Machine-learning estimates, not calculations

monoclinic HfO2 (P21/c), Se on O's site next to Ti on Hf's site; ML-predicted HSE06; fixed-charge binding energy (q = -1) 0.66 eV
monoclinic ZrO2, Ag on Zr's site next to interstitial F; estimated HSE06 (remark: shallow levels aren't counted); transition level below conduction band (+1/0) 4.9 eV
α-Al2O3, Ge on Al's site next to Sn on Al's site; ML-predicted HSE06 (remark: shallow levels aren't counted); thermodynamic charge transition level (0/-2) from the valence band 6.16 eV